Neural-network predictions for real and hypothetical materials (not calculations)

[an ML model of a dielectric-dependent hybrid + SOC] Ba0.5Sr0.5Zr0.5Hf0.5O3/LaSc0.25Y0.75O3 on PbSnO3(001) (remark: this method failed a lab check): conduction band offset of LaSc0.25Y0.75O3 with respect to Ba0.5Sr0.5Zr0.5Hf0.5O3 = 1.43 eV
[ML-HSE06 + SOC] InAs0.3125P0.6875/In0.9375Al0.0625As0.75Sb0.25 heterojunction on InP(001) (remark: this method failed a lab check): conduction band offset of In0.9375Al0.0625As0.75Sb0.25 with respect to InAs0.3125P0.6875 = -0.16 eV
[ML-GGA-PBEsol] scandium manganese nitride (ScMn3N4) (Cmmm, No. 65): room-temperature resistivity = 51 micro-ohm cm
[ML-r²SCAN] CuHf/a-HfSiO4 interface (remark: a learned potential made the glass): unrelaxed work of separation = 2.38 J m-2
[ML-r2SCAN+rVV10 with HSE06 band edges] CuZn(110) in contact with Hf-terminated SrHfO3(101) (orthorhombic perovskite type): electron injection barrier = 2.70 eV
[ML-r²SCAN] Ti3Rh5 on AlGaSb2(001): energy per unit interface area = 0.51 J m-2
[ML-r2SCAN with HSE06's shift] amorphous Bi89B11 oxynitride with 22% N (remark: a learned potential made the glass; this method failed a lab check): estimated Tauc bandgap E_g = 2.51 eV
[ML-r²SCAN] Ca6Ge3Pt3Pb (R3m): estimated bandgap energy = 0.00 eV